ML-r²SCAN predicts that the (100) face of calcium iodate [Fdd2] has a surface energy per unit area of 0.4 J/m². ML-r2SCAN+rVV10 gives the NbN(100)/ML h-BN junction an unrelaxed work of adhesion of 0.5 J/m². ML-r²SCAN gives KV4O5F [P4/mmm] a modulus of rigidity of 84 GPa. ML-r2SCAN+rVV10 with HSE06 band edges gives P-1 Te3SeO8(001)/Pnma YScO3(001) a barrier height for holes going from Te3SeO8 to YScO3 of -0.2 eV. ML-r²SCAN predicts that the (110) face of Nb5B6 [I41/amd] has an E_vac − E_F of 4.3 eV. ML-r2SCAN+rVV10 with HSE06 band edges gives Te on the Hg site (TeHg) in HgZn3Te4 [Pmn21] (growth conditions giving the lowest defect formation energy) (remark: further charges may be stable) a defect formation energy with E_F halfway between the VBM and CBM of 1.5 eV. ML-HSE06+SOC gives the junction between Zn0.8125Cd0.1875S0.625Se0.375 and AlxGa1−xAs (x = 0.125), pseudomorphic on GaAs(110) (remark: this method failed a lab check) a barrier height for holes going from Zn0.8125Cd0.1875S0.625Se0.375 to Al0.125Ga0.875As of -1.2 eV. ML-r²SCAN predicts that non-crystalline Si0.49B0.43Ca0.08O1.71 (remark: a learned potential made the glass) has a static dielectric constant of 4.4. ML-r²SCAN predicts that GeSi4 [I41/a] has an effective mass (holes) of 0.32 m_0. ML-HSE gives a Zr self-interstitial (Zr_i) in Zr3Sn2S8 [C2/m] (remark: further charges may be stable) a donor level (0/+) above E_v of 1.2 eV. ML-HSE predicts that barium aluminum oxide [P21] has an estimated E_g of 5.9 eV. an ML model of a dielectric-dependent hybrid+SOC predicts that the junction between BiScO3 and LaGaO3, pseudomorphic on Sr0.5Ca0.5ZrO3(001) (remark: this method failed a lab check) has a barrier height for electrons going from BiScO3 to LaGaO3 of 1.1 eV. ML-r2SCAN+rVV10 and HSE06 predicts that SrCaSnSe3 [Cmcm] has a static relative permittivity of 36. ML-r²SCAN gives the (001) face of ZnIn2SiP4 [I-42m] a surface energy per unit area of 1.0 J/m². ML-r²SCAN gives the (10-2) face of Nb2GaGeC [P21/m] an E_vac − E_F of 4.2 eV. ML-HSE predicts that VTe2I2 [P-1] has an estimated E_g of 1.4 eV.